# Approximate values from a learned model for real and hypothetical materials (not first-principles results)

Within ML-r²SCAN, the (20-21) facet of HfWSi [P-62m] is found to have a work function of 4.22 eV.
AlN (10-10) covered by PdCu was studied in ML-r2SCAN with HSE06 band edges (remark: this method failed a lab check), where its electron barrier equals 3.34 eV.